Formula; Space group; Theory; Remark; Estimated band gap [eV]
ErOCl; P4/nmm; ML-HSE06+D3; 4f levels left out; 6.46
tetragonal FeAg6Pt intermetallic; P4/mmm, No. 123; ML-HSE06; -; 0.00
Ge5Nb3O12F; P63/m; ML-HSE06; -; 3.21
trigonal ZrTiS2F12; P-3c1, No. 165; ML-HSE06; -; 4.15
trigonal La2Zn3Cu6Ni4O20; P3m1, No. 156; ML-HSE06; -; 0.00
trigonal lanthanum thorium carbide LaThC; P3m1, No. 156; ML-HSE06; -; 0.00
orthorhombic strontium zirconium zinc oxide SrZr2ZnO6; Imma, No. 74; ML-HSE06; -; 4.61
monoclinic nickel cadmium oxide Ni4CdO5; C2/m, No. 12; ML-HSE06; -; 3.12
orthorhombic Be3ZnTe2S2; Pmn21, No. 31; an ML model of an optimally tuned hybrid with spin-orbit coupling; -; 3.36
monoclinic La6P2OS3; C2/m, No. 12; ML-HSE06; -; 0.00
ZnCr5Se8; F-43m; ML-HSE06; -; 0.00
Ga6GeTeSe10; P-3m1; ML-HSE06+D3; -; 0.70
rhombohedral Bi3Mn2Sb3O14; R-3m, No. 166; ML-HSE06; -; 2.51
tetragonal AsO4F9; I-42m, No. 121; ML-HSE06; -; 5.34
triclinic Li2Ca2Ge5O13; P-1, No. 2; ML-HSE06; -; 5.12
tetragonal Ni2Cu2As3Ge; I4mm, No. 107; ML-HSE06; -; 0.00
Sc3Mo2N3Cl5; P-3m1; ML-HSE06; -; 0.13
Gd2Y2O4TeF2; I4/mmm; ML-HSE06; -; 2.10
GaSc4As5; P21; ML-HSE06; -; 0.00
triclinic C27H41NO8S; P1, No. 1; ML-HSE06; -; 4.90
RaSr11P24O72; Pm; ML-HSE06; -; 7.01
orthorhombic CrGeSN; Pnna, No. 52; ML-GW (G₀W₀@HSE06); -; 0.90
K2FeTe2; Ibam; ML-HSE06; -; 2.38
orthorhombic K2RaScAgCl8; Pnma, No. 62; ML-HSE06; -; 4.63
tetragonal CuSiS; I422, No. 97; ML-HSE06; -; 0.79
monoclinic potassium osmium niobium oxide K3OsNb2O9; C2, No. 5; ML-HSE06; -; 1.69
tetragonal bismuth potassium tin telluride Bi7K8SnTe16; I-4, No. 82; ML-HSEsol; -; 0.32
orthorhombic calcium magnesium tungsten oxide Ca6MgW4O18; Fdd2, No. 43; ML-HSE06; -; 1.48
rhombohedral Cs2RhTe3O12; R-3m, No. 166; ML-HSE06; -; 1.63
triclinic Sr4SnSi3N8; P1, No. 1; ML-DD-RSH-CAM with spin-orbit coupling; -; 4.35
orthorhombic potassium tantalum oxide KTa3O8; Cmcm, No. 63; ML-HSE06; -; 4.79
K5PdAuO2; P4/mmm; ML-HSE06; -; 0.97